Estimated by a model fitted to DFT

P63/mmc Sm(0001) on Cmc21 Mg2PN3(100) by ML-estimated r2SCAN+rVV10 (remark: this method failed a lab check: work of separation) => work of separation 1.52 J/m²
cubic GaN (110) with a Pd₄S (100) overlayer by ML-estimated r2SCAN+rVV10 (remark: this method failed a lab check: work of separation) => work of separation 2.29 J/m²
La₂O₂S (0001) with a Bi (0001) overlayer by ML-estimated r2SCAN+rVV10 (remark: this method failed a lab check: work of separation) => work of separation 0.36 J/m²
PrMg₂ (110) with an AcH₂ (110) overlayer by ML-estimated r2SCAN+rVV10 => work of separation 1.51 J/m²
InGaN₂ (010) [wurtzite (10-10)] with a Sr₂Sn (001) overlayer by ML-estimated r2SCAN+rVV10 => work of separation 1.79 J/m²
Sc₃InN (100) with a ZrNi₃ (101̄0) overlayer by ML-estimated r2SCAN+rVV10 => work of separation 3.4 J/m²
Cu₃Au (100) with a WN (101̄0) overlayer by ML-estimated r2SCAN+rVV10 => work of separation 2.58 J/m²
hexagonal MoTe₂ (0001) with a NbRuSb (110) overlayer by ML-estimated r2SCAN+rVV10 => work of separation 0.92 J/m²